Learned estimates of DFT results for known or invented materials (not first-principles results)

According to ML-r²SCAN, Ag and Fe on each other's sites in AgFe2 (space group Fm-3m) (charge: 0) has a defect formation energy E<sub>form</sub> of a closely spaced antisite pair of 0.1 eV. At the ML-r²SCAN level, the Pb–Sc antisite pair in Mg<sub>2</sub>Sc<sub>6</sub>Cu<sub>4</sub>OsPb (space group Fm-3m) (charge: 0) shows a defect formation energy E<sub>form</sub> of a closely spaced antisite pair of 1.6 eV. At the ML-r2SCAN+rVV10 level, P and O on each other's sites in C14H8Cu2P6O (space group C2/c) (charge: 0) shows a defect formation energy E<sub>form</sub> of a closely spaced antisite pair of 3.2 eV. According to ML-r2SCAN+rVV10, the Y–Se antisite pair in YZr<sub>4</sub>Se<sub>4</sub> (space group P6<sub>3</sub>/m) (charge: 0) has a defect formation energy E<sub>form</sub> of a closely spaced antisite pair of 4.9 eV.